ML estimates for materials that may not exist (not simulated directly)

Ta-In-Ag compound TaIn5Ag5 (#65) by ML-r2SCAN meta-GGA → hydrostatic bulk modulus 77 GPa
HgPd3F8 (Cmmm) by ML-r²SCAN+rVV10 → volume 14.2 Å³ per atom
BaGdCuTe3 (barium gadolinium copper telluride) (#63) by ML-r²SCAN+rVV10 → mean phonon frequency 97 cm-1
Sr-Zn-Au compound SrZn2Au2 (#139) by ML-r2SCAN meta-GGA → reflectance (633 nm) 69.5 %
a-Si0.71P0.29OxNy (N/(N+O) = 0.71) by ML-r²SCAN with HSE06's shift (remark: a learned potential made the glass; this method failed a lab check) → refractive index at 633 nm 1.909
La4AuInO (Cmcm) by ML-r2SCAN meta-GGA → cohesive energy with spin-orbit coupling 4.76 eV/atom
C26H26Br2La4O2 (#2) by ML-r²SCAN+rVV10 shifted to the HSE06 gap → birefringence at 589 nm 0.182
As7Ni14Ta2Te17 (#194) by ML-r2SCAN meta-GGA → plasmonic quality −ε1/ε2 at 633 nm 0.08